ML-r2SCAN+rVV10 predicts that NaReO4 (P21/c) has a ΔE_f of -2.0 eV/atom.
ML-r2SCAN+rVV10 gives Li3B9As4P5 (P1) a ΔE_f of -0.3 eV/atom.
ML-rev-vdW-DF2 gives La12Cu5InSi3S28 (P3) a ΔE_f of -1.7 eV/atom.
ML-hybrid DFT (HSE06) gives CrSeAt (C2) a ΔE_f of -0.7 eV/atom.
ML-r2SCAN+rVV10 gives CdP2Se4 (Fd-3m) a ΔE_f of -0.1 eV/atom.
ML-DFT (r2SCAN) predicts that YCuSc2 (R-3m) has a ΔE_f of -0.1 eV/atom.
ML-DFT (r2SCAN) gives Y2Zn6Ga15 (Cmmm) a ΔE_f of -0.1 eV/atom.
ML-r2SCAN+rVV10 gives Sr4AlGaSi2As5 (C2) a ΔE_f of -0.9 eV/atom.
ML-DFT (r2SCAN) gives Tl3P11 (Pbcn) a ΔE_f of 0.0 eV/atom.
ML-r2SCAN+rVV10 gives Nb6B5Ir5Pt (R-3m) a ΔE_f of -0.7 eV/atom.
ML-DFT (r2SCAN) predicts that Ni6ZnAl (P-6m2) has a ΔE_f of -0.2 eV/atom.
ML-DFT (r2SCAN) predicts that Zr4Al2Re5W (Pm) has a ΔE_f of -0.4 eV/atom.
ML-hybrid DFT (HSE06) predicts that ZrRhZn (F-43m) has a ΔE_f of -0.6 eV/atom.
ML-DFT (r2SCAN) gives Zr3Mn8Ge (R3m) a ΔE_f of -0.1 eV/atom.
ML-r2SCAN+rVV10 predicts that VRu4Ga3 (P4/mmm) has a ΔE_f of -0.4 eV/atom.
ML-DFT (r2SCAN) gives Ti4Pd3Cu (Pm) a ΔE_f of -0.4 eV/atom.
ML-DFT (r2SCAN) gives LiCaAgGeSe4 (I-4) a ΔE_f of -1.0 eV/atom.
ML-DFT (r2SCAN) gives TiAu6In2 (C2/m) a ΔE_f of -0.2 eV/atom.
ML-DFT (r2SCAN) predicts that Li6Rh2Au (P-62m) has a ΔE_f of -0.2 eV/atom.
ML-DFT (r2SCAN) predicts that SrV8Zn9CoIr (R-3m) has a ΔE_f of -0.1 eV/atom.
ML-r2SCAN+rVV10 predicts that BaHfWO6 (P-31c) has a ΔE_f of -3.1 eV/atom.
ML-DFT (r2SCAN) predicts that Na4U3HfN8 (R-3m) has a ΔE_f of -1.3 eV/atom.
ML-DFT (r2SCAN) gives Hf4NiAg3 (P4/mmm) a ΔE_f of -0.1 eV/atom.
ML-r2SCAN+U predicts that La3Zn2O7 (I4/mmm) has a ΔE_f of -2.8 eV/atom.